formula  method  hole barrier from ZnO into Zn2PN3 [eV]
ZnO(11-20) [P6_3mc]/Zn2PN3(100) [Cmc2_1]  ML-r2SCAN+rVV10 with HSE06 band edges  -0.48